Surrogate-model predictions

Cu(111) on Ca-ended CaSnO3(010) (orthorhombic perovskite structure) | ML-predicted r2SCAN+rVV10 (remark: this method failed a lab check: a work of adhesion's change between two substrates) | interfacial work of separation: 1 J m⁻²
I4/mmm Hf3Te2(001) on 4H SiC(11-20) | ML-predicted r2SCAN+rVV10 (remark: this method failed a lab check: work of separation) | interfacial work of separation: 0.7 J m⁻²
Fd-3m LaPt2(100) on P42/n Zr3Si(100) | ML-predicted r2SCAN+rVV10 | interfacial work of separation: 3.4 J m⁻²
C2/m Ni3Sn4 (001)/Cmcm HfSi2 (021) stack | ML-predicted r2SCAN+rVV10 | interfacial work of separation: 2 J m⁻²
Cmcm CaAg(111) on Fm-3m TiN(100) | ML-predicted r2SCAN+rVV10 | interfacial work of separation: 1.1 J m⁻²
Pm-3m TbMg (110)/P63/mmc Li3P (0001) stack | ML-predicted r2SCAN+rVV10 (remark: this method failed a lab check: work of separation) | interfacial work of separation: 0.9 J m⁻²
R-3m KDyS2 (10-14)/Fm-3m SnF3 (110) stack | ML-predicted r2SCAN+rVV10 | interfacial work of separation: 0.6 J m⁻²
Fm-3m Ba2MgWO6 (100)/P-3m1 TiS2 (0001) stack | ML-predicted r2SCAN+rVV10 | interfacial work of separation: 0.6 J m⁻²
Pm-3n Cr3Si(100) on Fdd2 Y3Ge5(001) | ML-predicted r2SCAN+rVV10 | interfacial work of separation: 2.8 J m⁻²
P63/mmc Os(10-10) on Fm-3m ThP(100) | ML-predicted r2SCAN+rVV10 | interfacial work of separation: 4.3 J m⁻²
Pm-3m LaPb3 (100)/P21/c ZnAs2 (100) stack | ML-predicted r2SCAN+rVV10 (remark: this method failed a lab check: work of separation) | interfacial work of separation: 0.9 J m⁻²
Fd-3m TiW (100) [bcc (100)]/R-3c Zr3O (11-23) stack | ML-predicted r2SCAN+rVV10 | interfacial work of separation: 4 J m⁻²
Fm-3m K2Te(111) on Pnna BiTaO4(010) | ML-predicted r2SCAN+rVV10 | interfacial work of separation: 0.9 J m⁻²
Pm-3m LaMg (110)/P63/mmc Ti (10-11) stack | ML-predicted r2SCAN+rVV10 | interfacial work of separation: 2.5 J m⁻²
P4/nmm Ta2Se(001) on Fm-3m LaSb(100) | ML-predicted r2SCAN+rVV10 | interfacial work of separation: 0.6 J m⁻²
I4/mmm SrGa4 (112)/Fm-3m NdTe (100) stack | ML-predicted r2SCAN+rVV10 | interfacial work of separation: 1.2 J m⁻²